{"formula": "Li3Mg4Al2Zn3", "sg": "Fm-3m", "xc": "ML-DFT-r2SCAN", "B0 [GPa]": 50.6}
{"formula": "monoclinic Ir₂As₃Te", "sg": "P2₁, No. 4", "xc": "ML-DFT-r2SCAN", "B0 [GPa]": 157}
{"formula": "rhombohedral La₃Zr₂Sb₂Pt₇Rh₃Au₇", "sg": "R3̄m, No. 166", "xc": "ML-DFT-r2SCAN", "B0 [GPa]": 146}
{"formula": "tetragonal CoGaMnBaB", "sg": "P4/mbm, No. 127", "xc": "ML-DFT-r2SCAN", "B0 [GPa]": 61}
{"formula": "monoclinic Al₅Ru₆Np", "sg": "C2/m, No. 12", "xc": "ML-DFT-r2SCAN", "B0 [GPa]": 203}
{"formula": "orthorhombic Sn₂NiLi₆F₁₄", "sg": "Cmmm, No. 65", "xc": "ML-DFT-r2SCAN", "B0 [GPa]": 55}
{"formula": "orthorhombic La₄Si₂PO₈F", "sg": "Pnma, No. 62", "xc": "ML-r2SCAN+rVV10", "B0 [GPa]": 114}
{"formula": "tetragonal Ag₃Li₃Ba₃Ge₉Se₂₀", "sg": "P4̄2₁m, No. 113", "xc": "ML-r2SCAN+rVV10", "B0 [GPa]": 33.7}
{"formula": "hexagonal Ta₃PbS₆", "sg": "P6₃/mcm, No. 193", "xc": "ML-DFT-r2SCAN", "B0 [GPa]": 71}
{"formula": "Nb6RhPt", "sg": "Pm-3", "xc": "ML-DFT-r2SCAN", "B0 [GPa]": 217}
{"formula": "RbMgF3", "sg": "Pm-3m", "xc": "ML-DFT-r2SCAN", "B0 [GPa]": 76}
{"formula": "Y2SnFe", "sg": "P4/mmm", "xc": "ML-DFT-r2SCAN", "B0 [GPa]": 67}
{"formula": "Al5Cr8Ga4As10", "sg": "Pm-3m", "xc": "ML-DFT-PBEsol", "B0 [GPa]": 114}
{"formula": "orthorhombic Ga₃PdBa₃", "sg": "Cmcm, No. 63", "xc": "ML-DFT-r2SCAN", "B0 [GPa]": 31.7}
{"formula": "rhombohedral LaCaSe₂", "sg": "R3̄m, No. 166", "xc": "ML-r2SCAN+D4", "B0 [GPa]": 62}
{"formula": "monoclinic TiHf₃Se₁₀", "sg": "Pc, No. 7", "xc": "ML-DFT-r2SCAN", "B0 [GPa]": 29.4}